Estimated by a model fitted to DFT

- interface between Ni(001) and scheelite-type HfGeO₄(112): surrogate r2SCAN+rVV10 (remark: this method failed a lab check: a work of adhesion's change between two substrates) W_sep 2.19 J/m2
- Ta₂Se₃(101̄) (P2₁/m) covered by MgAu(100) (Pm3̄m): surrogate r2SCAN+rVV10 W_sep 1.11 J/m2
- Im-3m Nb(110) on P63/mmc Mg(10-10): surrogate r2SCAN+rVV10 W_sep 2.54 J/m2
- Ama2 Sr2GeSe4(100) on F-43m BN(110): surrogate r2SCAN+rVV10 W_sep 0.4 J/m2
- Pnnm CuSe2(010) on I-43d Sc4C3(110): surrogate r2SCAN+rVV10 (remark: this method failed a lab check: work of separation) W_sep 3.7 J/m2
- TiB(001) (Pnma) covered by Ti₅Te₄(110) (I4/m): surrogate r2SCAN+rVV10 W_sep 1.84 J/m2
- P-3m1 Ti2O(10-10) on Pm-3m ZrRu(110): surrogate r2SCAN+rVV10 W_sep 4.2 J/m2
- K₃AuO(100) (Pm3̄m) covered by Sb₂Te₂Se(0001) (R3̄m): surrogate r2SCAN+rVV10 W_sep 0.34 J/m2
- ScTe(101̄0) (P6₃/mmc) covered by ZrTe₅(010) (Cmcm): surrogate r2SCAN+rVV10 W_sep 0.5 J/m2
- Pm-3m ErMg(100) on P21/m HfSe3(101): surrogate r2SCAN+rVV10 (remark: this method failed a lab check: work of separation) W_sep 3.59 J/m2
- CoSn(0001) (P6/mmm) covered by Pt₃Te₄(0001) (R3̄m): surrogate r2SCAN+rVV10 W_sep 1.52 J/m2
- CuAlSe₂(103) (I4̄2d) covered by TaN(101̄0) (P6̄m2): surrogate r2SCAN+rVV10 (remark: this method failed a lab check: work of separation) W_sep 0.57 J/m2
- ZrO₂(100) (P4₂/nmc) covered by LuMg(111) (Pm3̄m): surrogate r2SCAN+rVV10 (remark: this method failed a lab check: work of separation) W_sep 1.97 J/m2
- Ti₂C(100) (Fd3̄m) covered by TbHg(100) (Pm3̄m): surrogate r2SCAN+rVV10 W_sep 2.5 J/m2
- Pnma Ir2Si(100) on P4/mbm Hf3Ge2(110): surrogate r2SCAN+rVV10 W_sep 5.23 J/m2
- Co₂FeAl(111) (Fm3̄m) covered by Pd(110) (Fm3̄m): surrogate r2SCAN+rVV10 W_sep 3.95 J/m2